Task: estimate the ML-DFT (r2SCAN) result for LiGe2(AsO4)3 (R-3c, no. 167) (temperature: 300).
Answer: directionally averaged lattice thermal conductivity κ_l at 300 K for a monoisotopic composition (Peierls–Boltzmann equation, r2SCAN) 2.48 W/m·K

Q: What does ML-DFT (r2SCAN) give for ZnScInS4 (Imma, no. 74)?
A: The directionally averaged lattice thermal conductivity κ_l at 300 K for a monoisotopic composition (Peierls–Boltzmann equation, r2SCAN) is 6.0 W/m·K.

Task: estimate the ML-DFT (r2SCAN) result for Pr3AlO6 (Ia-3, no. 206) (at a temperature of 300 K).
Answer: lattice contribution to thermal conductivity in the isotopically pure limit 3.16 W/m·K

Q: What does ML-r2SCAN+rVV10 give for LiBi4Nb3O14 (C2/c, no. 15)?
A: The directionally averaged lattice thermal conductivity κ_l at 300 K for a monoisotopic composition (Peierls–Boltzmann equation, r2SCAN) is 1.24 W/m·K.